Please note that all values here are machine-learned estimates of the indicated method's results, not actual calculations or measurements. Some random noise has been added.

Q: What is the ML-estimated r2SCAN+rVV10 relaxed interfacial work of separation for Rh(001) on ScPO4(100) (zircon structure) with 11.4 atoms/nm² of Cl where the two meet (remark: this method failed a lab check: a work of adhesion's change between two substrates)? A: about 0.4 J/m2.
The ML-estimated HSE06 pair stabilization energy (energy saved by combining two neutral defects into a neutral complex) for the Mo-on-Zr substitution and a vacancy left by a missing Zr atom on neighbouring sites in monoclinic ZrO2 is 3.09 eV.
What does ML-estimated HSE06 give for the binding energy (drop in energy from two distant neutral defects to one neutral pair) of the 1NN complex of the Ni interstitial with substitutional In on the Ge site in Ge? about 1.3 eV.
Modelling an interstitial Hf atom at the interface between Sr and Si(110) (remark: an idealized interface) with ML-estimated r2SCAN, one finds that the minimum segregation energy (interface minus semiconductor interior, at the most favourable site) is -1.53 eV.
In the ML-estimated HSE06 description of SiGe (F-43m) containing Cu at a site normally held by Ge and the B_i defect as nearest neighbours, the neutral-state binding energy is 3.52 eV.
Our ML-estimated HSE06 estimate of the incremental interstitial binding energy for a single Ru interstitial added to a single S2V defect in germanium (remark: all defects neutral) is about 2.7 eV.
The ML-estimated HSE06 prediction for the neutral-state binding energy of Au substituting for Ge immediately neighbouring an extra Cr atom between lattice sites in SiGe, ordered as zinc blende (the real alloy is random) is 1.54 eV.
